Crystal  Space group  Functional  Efficiency of an ideal solar cell 0.5 μm thick by direct absorption [%]
RbTeSe$_{3}$  #2  ML-r²SCAN+rVV10 shifted to the HSE06 gap  23.7
BaNbO$_{2}$At  #63  ML-r²SCAN+U+rVV10 shifted to the HSE06 gap  18.5
CdGa4S7  C2  ML-r²SCAN shifted to the HSE06 gap  2.1
C$_{5}$H$_{6}$AgClSe$_{4}$O$_{6}$  #2  ML-r²SCAN+rVV10 shifted to the HSE06 gap  1.9
KCaTeI  #160  ML-r²SCAN shifted to the HSE06 gap+SOC  0.9
layered double perovskite Cs$_{4}$Bi$_{2}$MnCl$_{12}$  -  ML-r²SCAN+U+rVV10 shifted to the HSE06 gap  0.0
NaGaGeF6  C2  ML-r²SCAN shifted to the HSE06 gap  0.0
Ba$_{2}$SrHgF$_{8}$  #205  ML-r²SCAN shifted to the HSE06 gap  0.0
La$_{3}$GaSe$_{6}$  #36  ML-r²SCAN+rVV10 shifted to the HSE06 gap  8.2
HfZn$_{2}$Ni$_{2}$F$_{12}$  #225  ML-r²SCAN+U shifted to the HSE06 gap  0.0
Gd2ScMn2CrTeO12  P-1  ML-r²SCAN+U shifted to the HSE06 gap  2.1
C$_{12}$H$_{16}$Ge$_{2}$O$_{4}$Se$_{2}$  #4  ML-r²SCAN+rVV10 shifted to the HSE06 gap  0.3
CsRbBi2  P212121  ML-r²SCAN shifted to the HSE06 gap  24.3
Y2ZrGeSe6  R-3m  ML-r²SCAN+rVV10 shifted to the HSE06 gap  19.0
Ca$_{2}$MnF$_{6}$  #136  ML-r²SCAN shifted to the HSE06 gap  0.0
Rb$_{13}$Sr$_{2}$Ca$_{3}$TlI$_{24}$  #24  ML-r²SCAN+rVV10 shifted to the HSE06 gap  0.0